# Approximate values from a learned model

1. Rh (111)/KMgF3 (110) (cubic perovskite type) stack: ML-r2SCAN+rVV10 with HSE06 band edges electron barrier 3.83 eV
2. trigonal BeF2 (10-10)/tetragonal GeO2 (110) stack: ML-r2SCAN+rVV10 (remark: this method failed a lab check) work of separation 1.28 J/m²
3. amorphous gallium-arsenic-selenium (52 at.% Ga, 16 at.% As and 32 at.% Se): ML-r2SCAN+rVV10 (remark: a learned potential made the glass) density 5.04 g/cm³
4. P2O5 (space group P21/m), O vacancy diffusion, ion charge: -2, path: the easiest: ML-r2SCAN+rVV10 on a learned potential's paths migration barrier 0.89 eV
5. amorphous tin-tellurium-selenium (49 at.% Sn, 18 at.% Te and 33 at.% Se): ML-r2SCAN+rVV10 (remark: a learned potential made the glass) formation energy -0.19 eV/atom
6. CaPtIn4 (space group Cmcm), (011)-oriented surface: ML-RPBE adsorption energy of O by RPBE -0.44 eV
7. monoclinic Ba2BiTaO6, (201)-oriented surface: ML-r2SCAN+rVV10 ionization energy 4.33 eV
8. BeAl2O(BO3)2 (space group R-3c), (01-18) surface, from the bulk band edges: ML-HSE06 ionization energy 9.08 eV
9. amorphous arsenic-antimony-tellurium (6 at.% As, 28 at.% Sb and 66 at.% Te): an ML model of a learned potential density 6.02 g/cm³
10. Na3PO4 (space group P-43m), neutral O vacancy, O-rich: ML-r2SCAN+rVV10 defect formation energy 5.13 eV
11. CuNpSnS3 (space group Cmcm): ML-r2SCAN+rVV10 hole mass 2.02 m_e
12. B4C (space group Cmc21): ML-r²SCAN static permittivity 8.1
13. SmRhAl2 (space group Cmcm), (131) surface: an ML model of the study of adsorption in HSE06+D4 (starting from r2SCAN's structures) adsorption energy of COOH by HSE06+D4 -2.25 eV
14. NbAl3/Ge (001) contact: ML-r2SCAN with HSE06 band edges (remark: this method failed a lab check) electron barrier 0.48 eV
15. Si2GeIr6 (space group Pmma): ML-r²SCAN plasma frequency 3.56 eV
16. Na2Mg2FeH8 (space group Pbam), (211)-oriented surface, from the bulk band edges: ML-r²SCAN ionization energy 4.24 eV